According to ML-r²SCAN+rVV10 with HSE06 band edges, Pm-3m BaZrO3(110) on Fd-3m Mg2GeO4(110) has a conduction offset (film less substrate) of -0.1 eV. According to ML-r²SCAN+rVV10 with HSE06 band edges, a rhombohedral La₂GeI₂(0001)/trigonal BaMg₂Bi₂(0001) heterostructure has a conduction offset (film less substrate) of -1.1 eV. At the ML-r²SCAN+rVV10 with HSE06 band edges level, Pa-3 RuSe2(100) on Fm-3m KBr(100) shows a conduction offset (film less substrate) of -2.6 eV. According to ML-r²SCAN+rVV10 with HSE06 band edges, a trigonal HfS₂(0001)/orthorhombic ZnGeN₂(010) heterostructure, coincidence cell 2 has a conduction offset (film less substrate) of -1.5 eV. At the ML-r²SCAN+rVV10 with HSE06 band edges level, a cubic RbF(100)/cubic SiGe(110) heterostructure, coincidence cell 2 shows a conduction offset (film less substrate) of 3.6 eV. According to ML-r²SCAN+rVV10 with HSE06 band edges, a hexagonal CdSe(101̄0)/rhombohedral Bi₂GeTe₄(0001) heterostructure has a conduction offset (film less substrate) of 0.6 eV. According to ML-r²SCAN+rVV10 with HSE06 band edges, P63/mmc Li3P(0001) on F-43m BAs(111)A, fit 2 has a conduction offset (film less substrate) of -1.2 eV. At the ML-r²SCAN+rVV10 with HSE06 band edges level, Ibam SiSe2(110) on R-3m Ba2NF(10-14) shows a conduction offset (film less substrate) of -1.4 eV. At the ML-r²SCAN+rVV10 with HSE06 band edges level, a tetragonal Cu₂WS₄(001)/tetragonal CuInSe₂(110) heterostructure shows a conduction offset (film less substrate) of 0.6 eV. According to ML-r²SCAN+rVV10 with HSE06 band edges, an orthorhombic ZnGeN₂(100)/tetragonal CuGaSe₂(101) heterostructure has a conduction offset (film less substrate) of 0.8 eV. According to ML-r²SCAN+rVV10 with HSE06 band edges, Pa-3 RuSe2(100) on I-42d CuGaSe2(101) has a conduction offset (film less substrate) of -0.6 eV. According to ML-r²SCAN+rVV10 with HSE06 band edges, a trigonal Ag₂BaS₂(0001)/cubic ZrOS(110) heterostructure has a conduction offset (film less substrate) of -0.4 eV.